compound & theory & shortest interatomic distance across the interface [angstrom] \\
\hline
I41md NbAs(001) on P63/mmc AuSn(10-11) & ML-r2SCAN+rVV10 & 2.69 \\
cubic ScSb(100)/hexagonal Hf$_5$Ge$_3$(10-10) interface & ML-r2SCAN+rVV10 & 2.76 \\